Surrogate-model predictions

formula & symmetry & system & functional & result \\
\hline
monoclinic HfO2 & P21/c & nearest-neighbour configuration of an empty O lattice site and Mn occupying one Hf site & ML-predicted HSE06 & binding energy (attraction positive) for Mn_Hf(-3) + v_O(0) → Mn_Hf–v_O(-3) 0.82 eV \\
silicon & - & interstitial N next to interstitial Na & estimated HSE06 & binding energy (Fermi level at the valence band's top) 0.16 eV \\
β-Si3N4 & - & Al in place of one Si atom paired with S substituting for N & surrogate HSE06 & reaction energy gain for Al_Si(-1) + S_N(-1) → Al_Si–S_N(-2) -0.37 eV \\
monoclinic Ga2O3 & - & P on the O sublattice immediately neighbouring a single Zr atom replacing Ga & surrogate HSE06 & fixed-charge binding energy (q = +4) -1.33 eV \\
cubic BN & - & complex of a Ga_B substitution and interstitial fluorine & ML-estimated HSE06 & binding energy in the neutral charge state 0.46 eV \\
crystalline InGaZnO4, with Ga and Zn ordered in rows & - & Fe_In-Hf_Ga pair & surrogate HSE06 & binding energy associated with Fe_In(0) + Hf_Ga(+1) → Fe_In–Hf_Ga(+1) 0.11 eV \\
α-Al2O3 & - & magnesium replacing an aluminum atom next to a Cr_i interstitial & surrogate HSE06 & fixed-charge binding energy for Mg_Al(-1) + Cr_i(+3) → Mg_Al–Cr_i(+2) 1.67 eV \\